ML-r²SCAN+rVV10 gives Y3AsS3 [No. 221] an enthalpy of formation of -2.18 eV atom⁻¹.

ML-r²SCAN+rVV10 gives monolayer ZrNCl on Rh(111) an unrelaxed work of adhesion of 0.45 J m-2.

an ML model of a learned potential gives a-La0.4Si0.4Y0.2O0.92N0.52 a ρ of 4.96 g/cm³.

ML-DFT (r2SCAN) gives a pair of Y_Pu and Pu_Y antisite defects in Y2UPuO8 [No. 47] (charge: 0) an antisite pair formation energy (nearby sites) of 0.57 eV.

ML-r²SCAN+rVV10 with HSE06 band edges gives Ru (0001) deposited on Ti-ended CaTiO3 (010) (orthorhombic perovskite type) a Schottky barrier Φn of 0.59 eV.

ML-hybrid DFT (HSE06) predicts that Hf3Co4Cu3Ni3As2O22 [No. 4] has an electronic part of the relative permittivity (εel) of 4.78.

ML-DFT (r2SCAN) gives a neutral missing arsenic atom in La7As5P [No. 63] (As-rich) a formation energy E_f of 4.13 eV.

ML-HSE06 on a learned potential's paths gives migration of the nitrogen vacancy in Na2SiN2 [No. 72] (ion charge: -3, path: the easiest) a diffusion energy barrier of 1.47 eV.

ML-DFT (r2SCAN) predicts that Ti2RuSi2 [No. 127] has a bulk modulus B0 of 189 GPa.

ML-hybrid DFT (HSE06) gives Cs3Ca2NpS6 [No. 12] an electronic part of the relative permittivity (εel) of 4.43.

ML-DFT (r2SCAN) gives Ti3HgC2 [No. 194] an estimated bandgap energy of 0.00 eV.

ML-r²SCAN+rVV10 predicts that La (111) deposited on TiAl-ended Ti3AlC (001) (antiperovskite type) (remark: this method failed a lab check) has a work of separation of 2.16 J m-2.

ML-r²SCAN+rVV10 predicts that amorphous Al29Ga26Mg26Sn19 oxide (remark: a learned potential made the glass) has a per-atom formation energy of -2.49 eV atom⁻¹.

ML-r²SCAN+D4 predicts that the (101) facet of ZnS [No. 62] has an ionization potential (IP) of 6.30 eV.

ML-r²SCAN+rVV10 predicts that amorphous Sb63Bi12S18W7 (remark: a learned potential made the glass) has a ρ of 6.21 g/cm³.

ML-r²SCANh predicts that Er2GeO4 [No. 135] has an electronic part of the relative permittivity (εel) of 4.35.